a-SiO2/a-HfO2 heterostructure with a ternary oxide interlayer of 75 cation% W and 25 cation% Pa by ML-r2SCAN (remark: a learned potential made the glass; this method failed a lab check; the HfO2 is largely crystalline) → ΔVth -0.224 V